At the ML-r2SCAN+rVV10 level, Ni₃AuAs₃ [P3m1, #156] shows a magnetization M of 0.000 μ_B/atom.
At the ML-r2SCAN+rVV10 level, (ClO₂)Sc₄Ge₄OF₂₇ [P1, #1] shows a density-of-states mass of conduction electrons of 23.1 m_0.
According to ML-r²SCAN, Sr₃EuZn [Cm, #8] has a magnetization M of 0.013 μ_B/atom.
According to ML-r2SCAN+U, BaFeTeO6 [P-31c] has a m* of holes parallel to the (001) plane of 3.4 m_0.
According to ML-r2SCAN + spin-orbit coupling, LaY(AsO₄)₂ [I-4m2, #119] has a conduction-band spin splitting of 0.0 meV.
According to ML-r2SCAN+U and HSE06, PbCo(CO₃)F₂ [P6₃, #173] has a total IR intensity of 5410 km/mol.
According to ML-r²SCAN, Pd₈AuSc₂ [Immm, #71] has a Fermi-level density of states of 0.366 per eV per atom.
According to ML-r2SCAN+rVV10, C2/m TiO(20-1) on Pm-3m BaSnO3(110) has a smallest cross-interface atomic separation of 1.85 Å.
At the ML-HSE06 level, Ag₂GeS₃ (111) [Cmc2₁, #36] (from the bulk band edges) shows an electron affinity (EA) of 4.60 eV.
According to ML-r²SCAN, Rb₄Be₃O₅ [C2/c, #15] (at T = 300 K) has a four-phonon scattering as a percentage of all scattering of heat-carrying phonons of 21.1.
According to ML-r2SCAN + spin-orbit coupling, Fr₂AuBr₇ [I4/mmm, #139] has a spin-splitting parameter α of the valence band of 0.0000 eV Å.
According to ML-r²SCAN, Y₃W(PO₄)₄ [P-31c, #163] has a volume per atom of 13.1 A^3/atom.
According to ML-r²SCAN, Mg₃ZnPt [Pm-3m, #221] has an elastic anisotropy (universal index) of 2.13.
According to ML-r2SCAN+rVV10, Tl2KZnBr5 [I4/mcm] has a splitting between the lowest and second-lowest conduction bands of 0.40 eV.
At the ML-r2SCAN + spin-orbit coupling level, Sc₂AlSbO₇ [Imma, #74] shows a conduction-band spin splitting of 0.0 meV.
At the ML-r²SCAN level, Y2Sc10As9P3 [P-3m1] shows a magnetization M of 0.000 μ_B/atom.